Values estimated by a neural network for possibly hypothetical materials (not calculations).

With ML-DFT-PBEsol, we obtain for Pd5Ni (Amm2) an electron-phonon resistivity at 300 K of 9 μΩ cm. With ML-DFT-r2SCAN, we obtain for V3Cr2Al2 (R-3m) an electron-phonon resistivity at 300 K of 68 μΩ cm. With ML-DFT-r2SCAN, we obtain for Tl5Pb2O6 (P-31m) an electron-phonon resistivity at 300 K of 80 μΩ cm. With ML-DFT-PBEsol, we obtain for V2SiB (P-1) an electron-phonon resistivity at 300 K of 29 μΩ cm. Calculations on Ho5Au2Bi (I4/mcm) with ML-DFT-r2SCAN yield an electron-phonon resistivity at 300 K of 124 μΩ cm. With ML-DFT-r2SCAN, we obtain for LiBe16Fe3 (I-42d) an electron-phonon resistivity at 300 K of 43 μΩ cm. Calculations on BaWS3 (P6_3/mmc) with ML-PBEsol + spin-orbit coupling yield an electron-phonon resistivity at 300 K of 90 μΩ cm. Calculations on ErFeAl4Ge2 (R-3m) with ML-DFT-r2SCAN yield an electron-phonon resistivity at 300 K of 32 μΩ cm. Calculations on WNiB4 (Pbam) with ML-DFT-PBEsol yield an electron-phonon resistivity at 300 K of 27 μΩ cm. With ML-DFT-r2SCAN, we obtain for Ag3Au2Zn (R32) an electron-phonon resistivity at 300 K of 6 μΩ cm. With ML-DFT-r2SCAN, we obtain for Y2Pd2Sn (Immm) an electron-phonon resistivity at 300 K of 36 μΩ cm. With ML-DFT-r2SCAN, we obtain for Zr3Ga4Ge2 (P4mm) an electron-phonon resistivity at 300 K of 26 μΩ cm. With ML-DFT-r2SCAN, we obtain for InSb2S4 (R-3m) an electron-phonon resistivity at 300 K of 180 μΩ cm. Calculations on RbTiC3N3 (R-3m) with ML-PBEsol + spin-orbit coupling yield an electron-phonon resistivity at 300 K of 62 μΩ cm. Calculations on Nd5Bi4Se (I4/m) with ML-DFT-r2SCAN yield an electron-phonon resistivity at 300 K of 31 μΩ cm. Calculations on Fe2CoPd3O6 (P6_3/mmc) with ML-DFT-PBEsol yield an electron-phonon resistivity at 300 K of 17 μΩ cm.